Output of a DFT surrogate (not first-principles results)

amorphous Si83Y17 oxynitride with 36% N / ML-DFT-HSE06 (remark: a learned potential made the glass) / estimated gap with tail states 4.5 eV
RbTmO$_{2}$ (R$\bar{3}$m, #166), substitutional Co on the Tm site / ML-DD-RSH-CAM (remark: further charges may be stable; 4f levels left out) / transition level above valence band (0/-1) 2.8 eV